At the ML model of the study of a defect (r2SCAN+rVV10, against HSE06's band edges) level, H_i in Bi2Te3 (dibismuth tritelluride) in C2/m, no. 12 (remark: further charges may be stable) shows a ΔHf of the defect at EF = E_VBM + Eg/2 in its most favorable growth limit of 1.1 eV.
According to ML-r2SCAN with HSE06 band edges, Ga_Ge in Ge(SO4)2 (germanium(IV) sulfate) in C2/m, no. 12 (under the most favorable growth conditions for the defect) (remark: further charges may be stable) has a defect formation energy at mid-gap of 0.5 eV.
At the ML-r2SCAN with HSE06 band edges level, C_As in vanadium ruthenium arsenide VRuAs in F-43m, no. 216 (under the most favorable growth conditions for the defect) (remark: further charges may be stable) shows a defect formation energy at mid-gap of 4.6 eV.
According to ML-r2SCAN with HSE06 band edges, As_Si in BeZnSi2P4 in I-4, no. 82 (under the most favorable growth conditions for the defect) (remark: further charges may be stable) has a defect formation energy at mid-gap of 0.9 eV.
According to an ML model of the study of a defect (r2SCAN+rVV10, against HSE06's band edges), interstitial Ce in Cs3LiAg2Bi2 in C2/m (remark: further charges may be stable) has a ΔHf of the defect at EF = E_VBM + Eg/2 in its most favorable growth limit of 2.7 eV.
According to ML-r2SCAN with HSE06 band edges, Mg_In in AgInS2 (silver indium disulfide) in I-42d, no. 122 (under the most favorable growth conditions for the defect) (remark: further charges may be stable) has a defect formation energy at mid-gap of 0.5 eV.
According to ML-r2SCAN with HSE06 band edges, Ga_Si in Si (elemental silicon) in P6_3/mmc, no. 194 (under the most favorable growth conditions for the defect) (remark: further charges may be stable) has a defect formation energy at mid-gap of 0.3 eV.
At the ML-r2SCAN+rVV10 with HSE06 band edges level, Sr_Te in ordered Cd0.75Zn0.25Te in P-43m, no. 215 (under the most favorable growth conditions for the defect) (remark: further charges may be stable) shows a defect formation energy at mid-gap of 2.6 eV.
At the ML model of the study of a defect (r2SCAN, against HSE06's band edges) level, interstitial Re in ErTaO4 in I41/a (remark: further charges may be stable) shows a ΔHf of the defect at EF = E_VBM + Eg/2 in its most favorable growth limit of 3.7 eV.
According to ML-r2SCAN with HSE06 band edges, interstitial H in BaSr3O4 in Cmmm (in the growth that favours it most) (remark: further charges may be stable) has a defect formation energy at mid-gap of 0.7 eV.
According to an ML model of the study of a defect (r2SCAN, against HSE06's band edges, with one trapped carrier's self-interaction removed), Pd_i in Ca2SiO4 (calcium orthosilicate) in I4/mmm, no. 139 (remark: further charges may be stable) has a ΔHf of the defect at EF = E_VBM + Eg/2 in its most favorable growth limit of 7.2 eV.
According to ML-r2SCAN with HSE06 band edges, Sc on Sr's site in Sr2Sc2O5 in Cc (in the growth that favours it most) (remark: further charges may be stable) has a defect formation energy at mid-gap of -0.5 eV.
At the ML-r2SCAN with HSE06 band edges level, Ca vacancy in CaScGaS4 in Imma (in the growth that favours it most) (remark: further charges may be stable) shows a defect formation energy at mid-gap of 1.8 eV.
According to ML-r2SCAN with HSE06 band edges, La_Ba in Ba2Si3O8 (dibarium trisilicate) in P2_1/c, no. 14 (under the most favorable growth conditions for the defect) (remark: further charges may be stable) has a defect formation energy at mid-gap of -0.7 eV.
According to ML-r2SCAN with HSE06 band edges, Pm_Na in NaZnPO4 (sodium zinc orthophosphate) in P2_1/c, no. 14 (under the most favorable growth conditions for the defect) (remark: further charges may be stable) has a defect formation energy at mid-gap of 1.2 eV.
At the ML-r2SCAN with HSE06 band edges level, Si_Al in Al2Mo3O12 (aluminium molybdate) in R-3c, no. 167 (under the most favorable growth conditions for the defect) (remark: further charges may be stable) shows a defect formation energy at mid-gap of 0.8 eV.